Surrogate-model predictions

Compound & Space group & Case & Functional & Fixed-charge binding energy (q = +1) [eV] \\
\hline
zinc-blende InP & F-43m & Cl on P's site next to interstitial H & surrogate HSE06 & 1.07 \\